# Learned estimates of DFT results for real and hypothetical materials

Crystal  Symmetry  Method  Result
monoclinic Hg2Ti3O8  #12  ML-r²SCAN shifted to the HSE06 gap  direct absorption at 589 nm 0.0 per μm
monoclinic MgVW(PO4)3  #9  ML-r²SCAN+U  hole density of states mass 8.0 m_e
tetragonal Nb2Co2Pt  #127  ML-DFT (r2SCAN)  reflectance (650 nm) 54.3 %
orthorhombic Sb3MgHf3S8  #65  ML-DFT (r2SCAN)  Poisson ratio 0.292
orthorhombic Na4CaCl6  #23  ML-hybrid DFT (HSE06)  estimated band gap with spin-orbit coupling 6.70 eV
tetragonal MgTiF6  #87  ML-DFT (r2SCAN)  estimated least direct gap 5.28 eV
monoclinic LaCu2In2  #11  ML-DFT (r2SCAN)  interband ε2 (3 eV) 11.4
orthorhombic DyY7O12  #24  ML-DFT (r2SCAN)  vibrational free energy (1000 K) -232 meV/atom
monoclinic Sn3Se2I2  #12  ML-r²SCAN+rVV10  distance to the next conduction band 0.55 eV
Sr2O(CN2)  Pnma  ML-r²SCAN + spin-orbit coupling  valence spin splitting coefficient α 0.0000 eV Å
CrCoAs2  Pmn21  ML-DFT (r2SCAN)  bulk over shear modulus 1.56
monoclinic TlSnF3  #11  ML-r²SCAN + spin-orbit coupling  r2SCAN gap with the coupling 2.97 eV
NbCu3In2  Cmmm  ML-DFT (r2SCAN)  mean interband ε2 from 800 to 2500 nm 27.0
hexagonal KHf7As8  #187  ML-DFT (r2SCAN)  cohesive energy 5.34 eV/atom
rhombohedral Zr2Zn16Al  #160  ML-DFT (r2SCAN)  absorption of a small sphere in water (700 to 1350 nm) 4.21 μm²/μm³
monoclinic SrFeAsO  #6  ML-DFT (r2SCAN)  mean field temperature 1402 K